Rough figures, taken from calculations and perturbed at random

According to approximate HSE06, La on Zr's site next to P on Si's site in ZrSiO4 [I41/amd] has a transition level ε(2-/0) measured from the VBM of 5.85 eV.

According to approximate HSE06, the sulfur-sulfur pair (S_O–S_O) in monoclinic HfO₂ [No. 14] (remark: a level of S_O–S_O may be missing) has a transition level ε(2+/4+) measured from the VBM of 2.04 eV.